Estimates, from a fitted model

Columns: ML-estimated band gap [eV]; ML-estimated formation enthalpy per atom [eV/atom]; ML-estimated highest phonon frequency [cm^-1]; ML-estimated elastic modulus [GPa]; ML-estimated Debye temperature [K]
AsO₅PPb 4.18 -1.9 1108 60 281
ClCuSeSr 2.69 -1.7 221 59 243
Fm3̄m KH₀.₁Cl₀.₉ 7.49 -2.1 337 23 232
Sr₂Hf₁.₂Ti₀.₈O₆ 3.61 -3.6 810 250 484
N₃O₁₁Sr₃Ta₄V 1.91 -2.7 942 230 426
IOTi 1.73 -2.2 575 60 222
Sn5Te4 0.25 -0.25 108 51 184
Cl₂O₂S 5.37 -0.8 1188 12 172
Gd₀.₇₅Ho₀.₂₅NbO₄ 4.80 -3.4 819 150 414
O₈SiV₄ 0.99 -2.7 888 200 606
MgP₂Zn₂ 1.62 -0.55 318 100 388
Cu₁.₉₁Ag₀.₀₉ZnGeS₄ 2.15 -0.57 391 90 340
R-3m LiLuO2 6.23 -3.2 618 150 407
Bi₀.₄₆Cu₁.₅₄O 1.24 -0.61 552 43 188
Cs2Se4Sn 1.90 -0.9 269 19 126
Pnma Cr1.5Rh1.5AlO6 2.16 -2.1 751 270 613
CeGa₃S₆ 2.27 -1.3 410 67 289
RbMnI3 3.39 -1.2 177 16 112
MgTi2(TaO5)2 3.55 -3.2 885 230 532
CsSe₂Tl 1.67 -0.77 206 24 122
Fe₄Li₆NiO₁₀ 1.97 -1.9 646 180 604
CsInSe₆Si₂ 2.39 -0.8 509 30 171
H₄MgO₈V₂ 3.15 -2.0 2380 90 491
K4Nb2Se11 1.78 -0.9 322 22 165